# Values estimated by a neural network (not first-principles results)

ML-r²SCAN run on intermetallic BaAgSn2 [Pnma] finished: interband part of Im ε(ω) at a photon energy of 1 eV = 17.8
ML-r²SCAN run on intermetallic VZnPt [P4/nmm] finished: interband part of Im ε(ω) at a photon energy of 1 eV = 40.6
ML-r²SCAN+rVV10 run on potassium zinc telluride (KZnTe2) [I-4m2] finished: interband part of Im ε(ω) at a photon energy of 1 eV = 1.84
ML-r²SCAN run on Hf2Zr3Co [Cmmm] finished: interband part of Im ε(ω) at a photon energy of 1 eV = 44.4
ML-r²SCAN run on Sr2SnSi3 [Cm] finished: interband part of Im ε(ω) at a photon energy of 1 eV = 17.7
ML-r²SCAN+rVV10 run on SrZn2Sn2Sb6Au3 [Pm] finished: interband part of Im ε(ω) at a photon energy of 1 eV = 21.2
ML-r²SCAN run on titanium palladium arsenide (Ti2Pd8As) [Immm] finished: interband part of Im ε(ω) at a photon energy of 1 eV = 29.8
ML-r²SCAN run on HCd [P4/nmm] finished: interband part of Im ε(ω) at a photon energy of 1 eV = 2.40
ML-r²SCAN run on intermetallic Nb2PdZn3 [P63/mmc] finished: interband part of Im ε(ω) at a photon energy of 1 eV = 45.2
ML-r²SCAN run on Ca2NbAs3Ge4 [P-4m2] finished: interband part of Im ε(ω) at a photon energy of 1 eV = 19.3
ML-r²SCAN run on calcium terbium gold arsenide (Ca2TbAu2As2) [R-3m] finished: interband part of Im ε(ω) at a photon energy of 1 eV = 6.9
ML-r²SCAN run on intermetallic Zr2Cu2Au [P4/mbm] finished: interband part of Im ε(ω) at a photon energy of 1 eV = 26.0